Rough figures, taken from calculations and perturbed at random

Q: What does approximate HSE06 give for the Ge_Si-Mg_Si pair in alpha-quartz SiO2 (P3221) (remark: the host may rearrange around Mg_Si(0))?
A: The binding energy, neutral complex from neutral partners is 0.04 eV.

Q: What does approximate HSE06 give for a nearest-neighbor pair of a Hf vacancy and Ti in place of one Hf atom in polar orthorhombic HfO2 (remark: Ti_Hf–v_Hf(-4) may not be converged; Ti_Hf–v_Hf can rearrange into a lower defect)?
A: The position of the -2/-4 level above the VBM is 1.5 eV.

Task: estimate the approximate r2SCAN result for Mn migration by the interstitial mechanism in Al2O3 (C2/m) (θ-phase, charge +2, unpaired electrons: 5).
Answer: migration energy (along [0 1 0]) 0.62 eV

Task: estimate the approximate HSE06 result for a single Zr vacancy in the first coordination shell of Ti substituting for Zr in monoclinic ZrO2 (remark: some electrons of Ti_Zr–v_Zr(-5) may be the host's own; Ti_Zr–v_Zr(-5) may not be converged; Ti_Zr–v_Zr can rearrange into a lower defect).
Answer: ε(-4/-5) referenced to the valence band edge 4.83 eV

Task: estimate the approximate HSE06 result for Al on Ga's site next to Mg on Ga's site in β-Ga2O3 (C2/m).
Answer: binding energy (positive if they attract) (between neutral defects) 0.1 eV

Q: What does approximate HSE06 give for a single Sc atom replacing Hf paired with the La_Hf substitutional defect at nearest-neighbour distance in HfZrO4 (Pc) (an ordered alloy) (remark: the host may rearrange around La_Hf–Sc_Hf(0))?
A: The thermodynamic 0/-2 level above the valence band is 1.91 eV.

Q: What does approximate HSE06 give for the Li_Al substitutional defect with Zn on the Al sublattice as its nearest neighbour in wurtzite AlN (P63mc)?
A: The binding energy at E_F = mid-gap is -1.07 eV.

Q: What does approximate HSE06 give for C on Ga's site next to Cd on Ga's site in wurtzite GaN?
A: The transition level below conduction band (+1/0) is 2.25 eV.

Q: What does approximate r2SCAN give for O migration by the interstitial mechanism in SiC (P63mc) (4H, charge 0)?
A: The migration barrier (within the (0 0 1) plane) is 2.42 eV.

Task: estimate the approximate HSE06 result for B replacing a Ge atom paired with Bi replacing a Ge atom in α-Ge.
Answer: binding energy (Fermi level at the valence band's top) 0.55 eV

Task: estimate the approximate HSE06 result for a complex of gold in place of one silicon atom and a manganese atom at an interstitial site in silicon.
Answer: +1/0 level relative to the VBM 0.82 eV

Task: estimate the approximate HSE06 result for the 0 state of interstitial He in BeO (P63mc) (wurtzite).
Answer: migration energy (along [0 0 1]) 1.9 eV